## Ba2Mg3Pt2 (space group P63)
ML-DFT-r2SCAN results
estimated band gap: 0.0 eV